Surrogate-model predictions

At the estimated HSE06 level, aluminum-site tin adjacent to aluminum-site zirconium in w-aluminium nitride shows a binding energy (positive if they attract) (Sn_Al(-1) + Zr_Al(+1) → Sn_Al–Zr_Al(0)) of 1.19 eV. At the ML-HSE06 level, hafnium-site indium adjacent to oxygen-site tellurium in monoclinic hafnium(IV) oxide shows a binding energy (positive if they attract) (In_Hf(+1) + Te_O(+6) → In_Hf–Te_O(+7)) of 2.04 eV. According to ML-predicted HSE06, zinc-site manganese adjacent to a gallium vacancy defect in indium gallium zinc oxide (InGaZnO4) (space group P2/m) (chemically ordered alloy) has a binding energy (positive if they attract) (Mn_Zn(0) + v_Ga(-3) → Mn_Zn–v_Ga(-3)) of 0.04 eV. According to ML-HSE06, indium-site tungsten adjacent to an oxygen vacancy defect in bixbyite diindium trioxide (space group Ia-3) has a binding energy (positive if they attract) (W_In(+3) + v_O(+1) + e⁻ → W_In–v_O(+3)) of -0.16 eV. According to surrogate HSE06, silicon-site lanthanum adjacent to silicon-site rhenium in β-trisilicon tetranitride (space group P63/m) has a binding energy (positive if they attract) (La_Si(-1) + Re_Si(+1) → La_Si–Re_Si(0)) of 0.94 eV. According to ML-estimated HSE06, zirconium-site boron adjacent to zirconium-site titanium in monoclinic zirconium(IV) oxide (space group P21/c) has a binding energy (positive if they attract) (B_Zr(-1) + Ti_Zr(0) → B_Zr–Ti_Zr(-1)) of 0.32 eV. At the estimated HSE06 level, aluminum-site strontium adjacent to fluorine at an interstitial site in α-aluminum(III) oxide shows a binding energy (positive if they attract) (Sr_Al(-1) + F_i(0) → Sr_Al–F_i(-1)) of 0.89 eV. According to ML-estimated HSE06, Nb on Ga's site next to P on Ga's site in wurtzite GaN (space group P63mc) has a binding energy (positive if they attract) (Nb_Ga(+2) + P_Ga(+2) → Nb_Ga–P_Ga(+4)) of -1.58 eV.